Surrogate-model predictions

crystal & space group & system & functional & result \\
\hline
fluorite CeO2 & - & Cu substituting for Ce paired with Nb at a Ce site & ML-predicted HSE06 & binding energy (positive if they attract) (Cu_Ce(0) + Nb_Ce(+1) → Cu_Ce–Nb_Ce(+1)) 0.62 eV \\
monoclinic ZrO2 & - & Co interstitial beside Ag replacing a Zr atom & ML-HSE06 & energy released by the reaction Ag_Zr(0) + Co_i(+3) → Ag_Zr–Co_i(+3) 0.75 eV \\
4H-SiC & - & nearest-neighbor pair of a F atom occupying a C site and substitutional Be on the C sublattice & estimated HSE06 & binding energy (positive if they attract) (Be_C(-1) + F_C(+3) → Be_C–F_C(+2)) 2.09 eV \\
α-quartz SiO2 & - & complex of Ge replacing a Si atom and interstitial Li & estimated HSE06 & E_B (neutral) 1.8 eV \\
bixbyite Sc2O3 & - & Cu atom at an interstitial site next to interstitial Cu & estimated HSE06 & binding energy of the complex formed via Cu_i(-1) + Cu_i(+1) → Cu_i–Cu_i(0) 1.1 eV \\
bulk 2H-WSe2 & - & first-neighbour pair formed by Mg on the W sublattice and the F_Se substitutional defect & ML-estimated HSE06 & binding energy (positive if they attract) (F_Se(+1) + Mg_W(0) → F_Se–Mg_W(+1)) 1.56 eV \\
monoclinic Ga2O3 & - & nearest-neighbor pair of interstitial O and a Co interstitial & ML-estimated HSE06 & complex binding energy with E_F at the host's own trapped hole's level -0.59 eV \\
zinc-blende InP & - & Mo substituting for In adjacent to one As atom in place of a host In atom & surrogate HSE06 & binding energy at E_F = the valence band's top -1.02 eV \\
CuAu-I ordered InGaAs2 & P-4m2 & cadmium replacing a gallium atom next to yttrium replacing a gallium atom, an ordered alloy & estimated HSE06 & binding energy (positive if they attract) (Cd_Ga(-1) + Y_Ga(0) → Cd_Ga–Y_Ga(-1)) -0.04 eV \\
cuprite Cu2O & - & C_O-Fe_i pair & ML-HSE06 & fixed-charge binding energy for C_O(0) + Fe_i(+1) → C_O–Fe_i(+1) 1.74 eV \\
corundum (Al2O3) & - & Ta_Al substitutional defect and the C_O substitutional defect side by side & ML-HSE06 & charge-conserving binding energy for C_O(+4) + Ta_Al(+2) → C_O–Ta_Al(+6) -2.41 eV \\
rutile TiO2 & - & substitutional Si on the O site and a single Sn atom replacing Ti on neighbouring sites & surrogate HSE06 & complex binding energy for total charge +6 0.13 eV \\
wurtzite GaN & P63mc & Mo_Ga-P_Ga pair & ML-predicted HSE06 & binding energy, neutral complex from neutral partners 0.71 eV \\
orthorhombic Si2N2O & - & scandium at a silicon site paired with interstitial hydrogen & ML-estimated HSE06 & defect-pair binding energy for Sc_Si(0) + H_i(+1) → Sc_Si–H_i(+1) 0.85 eV \\
wurtzite AlN & P63mc & Br on N's site next to interstitial C & ML-estimated HSE06 & binding energy of the complex formed via Br_N(+2) + C_i(+4) → Br_N–C_i(+6) -3.19 eV \\
HfZrO4 & Pc & B_Hf-Mg_Hf pair, an ordered alloy & ML-estimated HSE06 & binding energy (attraction positive) for B_Hf(0) + Mg_Hf(-1) → B_Hf–Mg_Hf(-1) 1.37 eV \\
β-Si3N4 & - & P_Si substitutional defect next to Na on the Si sublattice & ML-estimated HSE06 & binding energy (positive if they attract) (between neutral defects) 5.08 eV \\
zinc-blende SiGe & F-43m & single Sc atom replacing Si as a nearest neighbour of interstitial C, an ordered alloy & ML-predicted HSE06 & binding energy of the 0 complex 0.84 eV \\
rutile SnO2 & - & C on O's site next to a vacancy of Sn & ML-predicted HSE06 & association energy for C_O(+4) + v_Sn(-1) → C_O–v_Sn(+3) 7.57 eV \\
quartz-type GeO2 & - & Mg replacing a Ge atom beside substitutional Ag on the Ge sublattice & ML-HSE06 & binding energy (positive if they attract) (Ag_Ge(-1) + Mg_Ge(-1) → Ag_Ge–Mg_Ge(-2)) 1.11 eV \\
bixbyite In2O3 & - & Sb at a site normally held by In and Sr on the In sublattice side by side & estimated HSE06 & binding energy (Fermi level at the host's own trapped hole's level) 0.15 eV \\
monoclinic HfO2 & - & Lu_Hf-V_Hf complex & estimated HSE06 & binding energy (positive if they attract) (Lu_Hf(-1) + v_Hf(0) → Lu_Hf–v_Hf(-1)) 0.25 eV \\
HfSiO4 & I41/amd & missing O atom beside a C atom occupying an O site & surrogate HSE06 & pair binding energy at total charge +2 1.27 eV \\
germanium & - & Ga on Ge's site next to interstitial Na & estimated HSE06 & complex binding energy with E_F at the conduction band's bottom 0.4 eV \\
antiferrodistortive SrTiO3 & - & complex of a Te atom occupying an O site and a C_i interstitial & ML-HSE06 & complex binding energy, Te_O(+2) + C_i(+4) → Te_O–C_i(+6) -0.01 eV \\
crystalline InGaZnO4, with Ga and Zn ordered in rows & - & interstitial Na atom and a single Al atom replacing Zn on neighbouring sites & ML-HSE06 & binding energy when E_F lies at the conduction band's bottom -0.39 eV \\
rhombohedral LaAlO3 & - & In on Al's site next to interstitial Li & ML-HSE06 & binding energy associated with In_Al(+1) + Li_i(+1) → In_Al–Li_i(+2) 0.01 eV \\
hexagonal La2O3 & - & Ba on La's site next to K on La's site & ML-HSE06 & pair binding energy (Ba_La(0) + K_La(0) → Ba_La–K_La(0)) 0.7 eV \\
zinc-blende CdTe & - & Ag in place of one Cd atom beside Ag in place of one Cd atom & ML-estimated HSE06 & binding energy for all-neutral constituents 0.17 eV \\
wurtzite ZnO & - & Na-on-Zn substitution paired with an interstitial Cu atom at nearest-neighbour distance & surrogate HSE06 & binding energy associated with Na_Zn(-1) + Cu_i(+2) → Na_Zn–Cu_i(+1) 1.43 eV \\
bulk 2H-WS2 & - & complex of Lu replacing a W atom and Sr in place of one W atom & ML-predicted HSE06 & binding energy (positive if they attract) (Lu_W(-1) + Sr_W(-2) → Lu_W–Sr_W(-3)) -0.75 eV \\
bulk hexagonal BN & - & complex of Cl substituting for N and a single Mg atom replacing B at nearest-neighbour separation & ML-HSE06 & charge-conserving binding energy for Cl_N(+2) + Mg_B(-1) → Cl_N–Mg_B(+1) 3.71 eV \\